Machine-learning estimates, not calculations

Within ML-predicted HSE06, a nearest-neighbor pair of an extra, interstitial copper atom and interstitial copper in α-quartz SiO2 (remark: shallow levels aren't counted) is found to have a position of the +2/0 level above the VBM of 4.11 eV. Within ML-estimated HSE06, a single Mn interstitial next to the O vacancy in rutile TiO2 (remark: shallow levels aren't counted) is found to have a ε(+2/+1) above the valence band maximum of 3 eV. Within ML-predicted HSE06, a Cl atom at an interstitial site beside a Cu_Zn substitution in wurtzite ZnO (remark: shallow levels aren't counted) is found to have a (+1/0) level measured from the valence band maximum of 1.84 eV. Within surrogate HSE06, the Cd_Al-Hf_La pair in rhombohedral LaAlO3 in R-3c (remark: shallow levels aren't counted) is found to have a position of the +2/+1 level above the VBM of 0.35 eV.